Q: What does ML-r²SCAN give for Ba8NiAu2 (space group C2/m)?
A: The estimated energy gap is 0.00 eV.

Q: What does ML-r²SCAN give for Ag2Pt7AlPd3 (space group I-4m2)?
A: The estimated energy gap is 0.00 eV.

Task: estimate the ML-r²SCAN+rVV10 result for Cu4CrSe5 (space group R-3m).
Answer: estimated energy gap 0.00 eV

Task: estimate the ML-r²SCAN result for Sc5Rh4Co (space group P4/mmm).
Answer: estimated energy gap 0.00 eV

Q: What does ML-r²SCAN give for NiHf3O6 (space group Cmm2)?
A: The estimated energy gap is 0.22 eV.

Q: What does ML-r²SCAN give for Ir2Rh (space group I4/mmm)?
A: The estimated energy gap is 0.00 eV.

Q: What does ML-revTPSS give for Ta3V8B (space group P21/c)?
A: The estimated energy gap is 0.00 eV.

Task: estimate the ML-r²SCAN+U+rVV10 result for Cu2Mg3O5 (space group C2/m).
Answer: estimated energy gap 1.67 eV